Within ML-r2SCAN, crystalline CuNi on amorphous hafnium oxide (remark: a learned potential made the glass; this method failed a lab check) is found to have an effective gate work function φ<sub>m</sub>,eff of 4.65 eV.

Within ML-r2SCAN, crystalline TaC on amorphous Al2O3 (remark: a learned potential made the glass; this method failed a lab check) is found to have an effective gate work function φ<sub>m</sub>,eff of 3.80 eV.

Be<sub>3</sub>Pt on amorphous hafnium silicate, with 2 interfacial O atoms per nm² was studied in ML-r2SCAN (remark: a learned potential made the glass; this method failed a lab check), where its effective gate work function φ<sub>m</sub>,eff equals 4.17 eV.

Within ML-r2SCAN, Sr<sub>3</sub>Au on amorphous zirconia (remark: a learned potential made the glass; this method failed a lab check) is found to have an effective gate work function φ<sub>m</sub>,eff of 3.54 eV.

Within ML-r2SCAN, crystalline Hf<sub>3</sub>NbC<sub>4</sub> on amorphous alumina (remark: a learned potential made the glass; this method failed a lab check) is found to have an effective gate work function φ<sub>m</sub>,eff of 4.07 eV.

Within ML-r2SCAN, crystalline Tl<sub>3</sub>Nb on amorphous zirconia (remark: a learned potential made the glass; this method failed a lab check) is found to have an effective gate work function φ<sub>m</sub>,eff of 3.85 eV.

largely disordered Tc<sub>3</sub>Sr on amorphous zirconia was studied in ML-r2SCAN (remark: a learned potential made the glass; this method failed a lab check), where its effective gate work function φ<sub>m</sub>,eff equals 3.54 eV.

Within ML-r2SCAN, BiCa on amorphous hafnium oxide (remark: a learned potential made the glass; this method failed a lab check) is found to have an effective gate work function φ<sub>m</sub>,eff of 3.41 eV.

Within ML-r2SCAN, TaY on amorphous hafnium oxide, with 4.5 interfacial O atoms per nm² (remark: a learned potential made the glass; this method failed a lab check) is found to have an effective gate work function φ<sub>m</sub>,eff of 3.34 eV.

Tl<sub>3</sub>Co on amorphous alumina was studied in ML-r2SCAN (remark: a learned potential made the glass; this method failed a lab check), where its effective gate work function φ<sub>m</sub>,eff equals 3.80 eV.

Sr3Ti on amorphous SiO2 was studied in ML-r2SCAN (remark: a learned potential made the glass; this method failed a lab check), where its effective gate work function φ<sub>m</sub>,eff equals 2.91 eV.

Within ML-r2SCAN, largely disordered PtSc on amorphous alumina (remark: a learned potential made the glass; this method failed a lab check) is found to have an effective gate work function φ<sub>m</sub>,eff of 3.58 eV.

ZrPb on amorphous HfSiO4 was studied in ML-r2SCAN (remark: a learned potential made the glass; this method failed a lab check), where its effective gate work function φ<sub>m</sub>,eff equals 4.23 eV.

crystalline Hf<sub>3</sub>YC<sub>4</sub> on amorphous silica was studied in ML-r2SCAN (remark: a learned potential made the glass; this method failed a lab check), where its effective gate work function φ<sub>m</sub>,eff equals 3.58 eV.

Within ML-r2SCAN, crystalline RuTa on amorphous Al2O3 (remark: a learned potential made the glass; this method failed a lab check) is found to have an effective gate work function φ<sub>m</sub>,eff of 4.24 eV.

crystalline Mo<sub>3</sub>TaN<sub>4</sub> on amorphous hafnium silicate was studied in ML-r2SCAN (remark: a learned potential made the glass; this method failed a lab check), where its effective gate work function φ<sub>m</sub>,eff equals 4.10 eV.

Within ML-r2SCAN, crystalline Ta<sub>3</sub>Pb on amorphous alumina, with 4.5 interfacial O atoms per nm² (remark: a learned potential made the glass; this method failed a lab check) is found to have an effective gate work function φ<sub>m</sub>,eff of 4.11 eV.

Within ML-r2SCAN, Bi3W on amorphous ZrO2 (remark: a learned potential made the glass; this method failed a lab check) is found to have an effective gate work function φ<sub>m</sub>,eff of 4.34 eV.

Ru3Cr on amorphous Al2O3 with 7 O/nm² between them was studied in ML-r2SCAN (remark: a learned potential made the glass; this method failed a lab check), where its effective gate work function φ<sub>m</sub>,eff equals 5.63 eV.

PdTa on amorphous alumina was studied in ML-r2SCAN (remark: a learned potential made the glass; this method failed a lab check), where its effective gate work function φ<sub>m</sub>,eff equals 4.27 eV.

crystalline antimony nitride on amorphous alumina was studied in ML-r2SCAN (remark: a learned potential made the glass; this method failed a lab check), where its effective gate work function φ<sub>m</sub>,eff equals 4.16 eV.

Bi<sub>3</sub>Co on amorphous hafnium oxide, with 4.5 interfacial O atoms per nm² was studied in ML-r2SCAN (remark: a learned potential made the glass; this method failed a lab check), where its effective gate work function φ<sub>m</sub>,eff equals 4.89 eV.

Within ML-r2SCAN, Ru<sub>3</sub>Ti on amorphous hafnium oxide (remark: a learned potential made the glass; this method failed a lab check) is found to have an effective gate work function φ<sub>m</sub>,eff of 4.16 eV.

crystalline YN on amorphous ZrO2 was studied in ML-r2SCAN (remark: a learned potential made the glass; this method failed a lab check), where its effective gate work function φ<sub>m</sub>,eff equals 3.75 eV.

crystalline Mo<sub>3</sub>WC<sub>4</sub> on amorphous hafnium oxide was studied in ML-r2SCAN (remark: a learned potential made the glass; this method failed a lab check), where its effective gate work function φ<sub>m</sub>,eff equals 4.32 eV.

crystalline NiRh on amorphous hafnium oxide, with 7 interfacial O atoms per nm² was studied in ML-r2SCAN (remark: a learned potential made the glass; this method failed a lab check), where its effective gate work function φ<sub>m</sub>,eff equals 5.84 eV.

Within ML-r2SCAN, crystalline Ti<sub>3</sub>ZrN<sub>4</sub> on amorphous hafnium oxide, with 7 interfacial O atoms per nm² (remark: a learned potential made the glass; this method failed a lab check) is found to have an effective gate work function φ<sub>m</sub>,eff of 5.02 eV.

InAg<sub>3</sub> on amorphous alumina was studied in ML-r2SCAN (remark: a learned potential made the glass; this method failed a lab check), where its effective gate work function φ<sub>m</sub>,eff equals 4.03 eV.

crystalline Ti<sub>3</sub>YN<sub>4</sub> on amorphous hafnium oxide was studied in ML-r2SCAN (remark: a learned potential made the glass; this method failed a lab check), where its effective gate work function φ<sub>m</sub>,eff equals 3.54 eV.

crystalline Hf<sub>3</sub>ScN<sub>4</sub> on amorphous alumina, with 7 interfacial O atoms per nm² was studied in ML-r2SCAN (remark: a learned potential made the glass; this method failed a lab check), where its effective gate work function φ<sub>m</sub>,eff equals 4.67 eV.

Within ML-r2SCAN, largely disordered lanthanum on amorphous alumina (remark: a learned potential made the glass; this method failed a lab check) is found to have an effective gate work function φ<sub>m</sub>,eff of 3.36 eV.

RuSn on amorphous ZrO2 was studied in ML-r2SCAN (remark: a learned potential made the glass; this method failed a lab check), where its effective gate work function φ<sub>m</sub>,eff equals 4.35 eV.